Machine-learning estimates for known or invented materials (not calculations)

K12NaMg4Cl21 [Pnma] by ML-r2SCAN shifted to the HSE06 gap -> threshold energy for direct absorption of 10 per micrometer 7.5 eV
monoclinic Tl2RuIBrCl4 [C2/m, monoclinic] by ML-r2SCAN+rVV10 shifted to the HSE06 gap -> threshold energy for direct absorption of 10 per micrometer 1.9 eV
Pu(ClO2)3 [R3m] by ML-r2SCAN shifted to the HSE06 gap -> threshold energy for direct absorption of 10 per micrometer 4.6 eV
Sc2Tl3Ga4Ag3Te12 [P-1] by ML-r2SCAN shifted to the HSE06 gap with spin–orbit coupling -> threshold energy for direct absorption of 10 per micrometer 1.9 eV
monoclinic RbBaCr3F12 [C2/c, monoclinic] by ML-r2SCAN+U shifted to the HSE06 gap -> threshold energy for direct absorption of 10 per micrometer 7.3 eV
rhombohedral ZrNCl [R-3m, rhombohedral] by ML-r2SCAN+rVV10 shifted to the HSE06 gap -> threshold energy for direct absorption of 10 per micrometer 4.4 eV
monoclinic Ca2TiZr2O8 [C2/m, monoclinic] by ML-r2SCAN shifted to the HSE06 gap -> threshold energy for direct absorption of 10 per micrometer 5.4 eV
triclinic Fr2AmAg4Te9I9 [P-1, triclinic] by ML-r2SCAN+rVV10 shifted to the HSE06 gap -> threshold energy for direct absorption of 10 per micrometer 1.6 eV
monoclinic BaCr(AsO4)2 [C2/m, monoclinic] by ML-r2SCAN+U shifted to the HSE06 gap -> threshold energy for direct absorption of 10 per micrometer 3.0 eV
monoclinic H40Pt2C35S3 [P21/c, monoclinic] by ML-r2SCAN+rVV10 shifted to the HSE06 gap -> threshold energy for direct absorption of 10 per micrometer 2.7 eV
monoclinic C12H16Br2O2 [P21/c, monoclinic] by ML-r2SCAN+rVV10 shifted to the HSE06 gap -> threshold energy for direct absorption of 10 per micrometer 4.5 eV
monoclinic C6H24Al2CrN2 [C2/c, monoclinic] by ML-r2SCAN+rVV10 shifted to the HSE06 gap -> threshold energy for direct absorption of 10 per micrometer 5.9 eV
orthorhombic BiAl4Te7 [Pmn21, orthorhombic] by ML-r2SCAN+rVV10 shifted to the HSE06 gap -> threshold energy for direct absorption of 10 per micrometer 2.0 eV
Cu2NiWO6 [I212121] by ML-r2SCAN+U shifted to the HSE06 gap -> threshold energy for direct absorption of 10 per micrometer 3.5 eV
trigonal BaZrWO6 [P-31c, trigonal] by ML-r2SCAN shifted to the HSE06 gap -> threshold energy for direct absorption of 10 per micrometer 5.3 eV
H30C12SNO7 [Pmm2] by ML-r2SCAN+rVV10 shifted to the HSE06 gap -> threshold energy for direct absorption of 10 per micrometer 6.3 eV
BaMgTe2 [R-3m] by ML-r2SCAN+rVV10 shifted to the HSE06 gap -> threshold energy for direct absorption of 10 per micrometer 3.0 eV
triclinic LiY7Ni7TiF40 [P1, triclinic] by ML-r2SCAN+U shifted to the HSE06 gap -> threshold energy for direct absorption of 10 per micrometer 6.6 eV
cubic BaTa2MoO6 [Fd-3m, cubic] by ML-r2SCAN shifted to the HSE06 gap -> threshold energy for direct absorption of 10 per micrometer 2.1 eV
TlCdInI6 [P312] by ML-r2SCAN+U+rVV10 shifted to the HSE06 gap -> threshold energy for direct absorption of 10 per micrometer 3.1 eV
Li9Nb4Si3B3O25 [P21] by ML-r2SCAN shifted to the HSE06 gap -> threshold energy for direct absorption of 10 per micrometer 5.6 eV
monoclinic AgGaTeSe [Cc, monoclinic] by ML-r2SCAN shifted to the HSE06 gap -> threshold energy for direct absorption of 10 per micrometer 2.5 eV
triclinic Ca2Te2As4S9O3 [P1, triclinic] by ML-r2SCAN shifted to the HSE06 gap -> threshold energy for direct absorption of 10 per micrometer 2.2 eV
triclinic C16H24Br2N4O2Co2 [P-1, triclinic] by ML-r2SCAN+rVV10 shifted to the HSE06 gap -> threshold energy for direct absorption of 10 per micrometer 4.7 eV
tetragonal Rb2IF [P4/nmm, tetragonal] by ML-r2SCAN shifted to the HSE06 gap with spin–orbit coupling -> threshold energy for direct absorption of 10 per micrometer 5.8 eV
KHgPS4 [I-4m2] by ML-r2SCAN+rVV10 shifted to the HSE06 gap -> threshold energy for direct absorption of 10 per micrometer 3.8 eV
monoclinic Ag2ZnTiF8 [P2/m, monoclinic] by ML-r2SCAN shifted to the HSE06 gap -> threshold energy for direct absorption of 10 per micrometer 4.0 eV
SrSF [I-42d] by ML-r2SCAN shifted to the HSE06 gap -> threshold energy for direct absorption of 10 per micrometer 4.9 eV
orthorhombic MnSb3O9 [C2221, orthorhombic] by ML-r2SCAN+U shifted to the HSE06 gap -> threshold energy for direct absorption of 10 per micrometer 3.8 eV
tetragonal K2BiTa5O15 [P4/mbm, tetragonal] by ML-r2SCAN+U shifted to the HSE06 gap -> threshold energy for direct absorption of 10 per micrometer 4.8 eV
tetragonal K2LiPdF6 [I4/mmm, tetragonal] by ML-r2SCAN shifted to the HSE06 gap -> threshold energy for direct absorption of 10 per micrometer 4.3 eV
monoclinic La2FeRhO6 [C2/m, monoclinic] by ML-r2SCAN+U shifted to the HSE06 gap -> threshold energy for direct absorption of 10 per micrometer 3.1 eV